Estimates, from a fitted model

For each compound: ML-estimated forbidden gap [electron volts]; ML-estimated coefficient of thermal expansion [ppm/°C]; ML-estimated heat of formation [eV/atom]; ML-estimated melting point [K]; ML-estimated volume per atom [Å³]
Cd0.1In0.94Te0.06As0.9 0.50 5.7 -0.27 1100 28
Bi$_{0.1}$In$_{0.9}$SiAgSe$_4$ 2.0 9.0 -0.51 1100 26
Cd0.99Zn0.01Te 1.5 5.1 -0.51 1300 33
Zn$_{0.15}$Mg$_{0.85}$MoO$_4$ 4.5 8.7 -2.34 1400 14.0
Ir$_2$Nd$_2$Se$_7$ 0.77 10.6 -1.15 1600 22
B$_{10}$O$_{17}$Sr$_2$ 10.2 8.6 -2.92 1400 8.4
K$_3$Ga$_3$Ge$_{6.98}$Sn$_{0.02}$S$_{20}$ 3.2 13.2 -0.80 1000 24
Ir$_{0.94}$Ni$_{0.06}$Si$_3$As$_3$ 1.2 6.7 -0.38 1400 18.2